Estimated by a model fitted to DFT

Mg(0001)/SrMoO₄(112) (scheelite structure) interface by estimated r²SCAN+rVV10 (remark: this method failed a lab check: a work of adhesion's change between two substrates) => work of separation 0.7 J m-2
Pd(111) on LaAlO3(10−14) (rhombohedral perovskite structure) by estimated r²SCAN+rVV10 (remark: this method failed a lab check: a work of adhesion's change between two substrates) => work of separation 1.4 J m-2
vacancy-ordered double perovskite Cs₂ZrCl₆(100) covered by tetragonal Fe₂B(001) by estimated r²SCAN+rVV10 (remark: this method failed a lab check: work of separation) => work of separation 0.2 J m-2
orthorhombic InS(100) covered by rock-salt KH(110) by estimated r²SCAN+rVV10 => work of separation 0.9 J m-2
monoclinic La₂Si₂O₇(001) covered by cubic ZnSe(100) by estimated r²SCAN+rVV10 => work of separation 0.7 J m-2
tetragonal CdSiAs₂(110) covered by tetragonal MnGa(001) by estimated r²SCAN+rVV10 (remark: this method failed a lab check: work of separation) => work of separation 2.4 J m-2
hexagonal NbAu₂(101̄0) covered by α-Ti₃AlC₂(0001) by estimated r²SCAN+rVV10 => work of separation 4.1 J m-2
hexagonal perovskite Ba₅Ta₄O₁₅(0001) covered by cubic Xe(111) by estimated r²SCAN+rVV10 => work of separation 0.2 J m-2
Pm-3m FeCo(110) on Fm-3m Co2MnGa(110) by estimated r²SCAN+rVV10 => work of separation 5.3 J m-2
rock-salt ThSe(100) covered by hexagonal WC(112̄0) by estimated r²SCAN+rVV10 => work of separation 2.7 J m-2
Ca(111)/Ti₂N(101) (anti-rutile structure) interface by estimated r²SCAN+rVV10 (remark: this method has passed no lab check, and failed one on pairs that react) => work of separation 1.8 J m-2
tetragonal W₂B(101) covered by tetragonal ZrS(001) by estimated r²SCAN+rVV10 => work of separation 3 J m-2